Machine-learning estimates for real and hypothetical materials (not calculations):

[ML-GGA-PBEsol] Fe2V7Al4Ti4Ta7 (Cm): bulk modulus B0 = 177 GPa
[an ML model of a dielectric-dependent hybrid with spin–orbit coupling] YLuO3/BaZrO3 (substrate: SrSnO3(001)) (remark: this method failed a lab check): conduction-band offset (BaZrO3 minus YLuO3) = -2.0 eV
[ML-r²SCAN] YPd2TeGe (P4/nmm): Drude plasma energy ħΩ_p = 3.9 eV
[ML-r2SCAN+rVV10] Ga4MgSb4S (R3m): conduction-band effective mass = 0.09 m_e
[ML-HSE06] MoBi2O6 (C2/m): estimated band-gap energy = 2.7 eV
[ML-r2SCAN+rVV10 with HSE06 band edges] BiAl3Ga2Sb3As (P1), Zr substitutional on Bi (ZrBi) (remark: further charges may be stable): (0/−) charge transition level above the VBM = 0.5 eV
[ML-r²SCAN] HfBe4N4 (P2/c): hole mass = 0.9 m_e
[ML-HSE06 with spin–orbit coupling] In0.3125Ga0.6875As0.5P0.5/AlAsSb (Sb content 56.25%) (substrate: InP(001)) (remark: this method failed a lab check): valence-band offset (In0.3125Ga0.6875As0.5P0.5 minus AlAs0.4375Sb0.5625) = -0.1 eV
[ML-GGA-PBEsol] V2Ti2MgN5 (C2/m): formation energy = -1.5 eV/atom
[ML-r2SCAN+rVV10] MoTaAgS4 (Cmcm): formation energy = -0.9 eV/atom
[ML-r2SCAN+rVV10] Si-terminated CoSi (111) (FeSi structure) with a Ti (0001) overlayer (remark: this method failed a lab check): W_sep = 4.8 J/m^2
[ML-r²SCAN] Ga2BaSi2 (P4/mmm), (001) facet: E_vac − EF = 1.7 eV
[ML-r2SCAN+rVV10] Bi (0001)/single-layer WS2: ideal work of separation (unrelaxed) = 0.3 J/m^2
[ML-r2SCAN+rVV10 with HSE06 band edges] HfTe5 (010)/LiC (101) Schottky contact (remark: this method failed a lab check): φBn = 2.7 eV
[ML-r2SCANh] Ga6Al3ScB2S18 (C2/c): static relative permittivity = 10
[ML-r²SCAN] Al3Li2O4F3 (P2_12_12_1), at a temperature of 300 K: lattice thermal conductivity κ_pure of isotopically pure material = 7 W/mK
[ML-PBEsol with spin–orbit coupling] W3Nb4Ta (Pmna): ρ(300 K) = 10 μΩ·cm
[ML-r2SCAN+rVV10] amorphous Ge24Se47Bi29 (remark: a learned potential made the glass): mass density = 5.8 g/cm3
[ML-r2SCAN on a learned potential's paths] Rh6Pt5Nb2 (Fddd), interstitial Rh diffusion, path: the easiest: migration barrier = 0.7 eV
[ML-r2SCAN with HSE06 band edges] ZrNiSn (F-43m), interstitial Li, in the growth that favours it most (remark: further charges may be stable): defect formation enthalpy with the Fermi energy at midgap = 0.6 eV
[ML-r2SCAN+rVV10] Rb6Ge3Mo5O24 (Pmn2_1), at a temperature of 300 K: lattice thermal conductivity κ_pure of isotopically pure material = 0.5 W/mK
[ML-r2SCAN and r2SCAN+rVV10] Tl3YLa2P6Se18 (P2_1/c): static relative permittivity = 15
[ML-r²SCAN] Ti2Sc2O7 (C2/m), (110) facet: surface energy per unit area = 1.0 J/m^2
[ML-r²SCAN] film of ErAu on Ge (001): γ_int = 0.1 J/m^2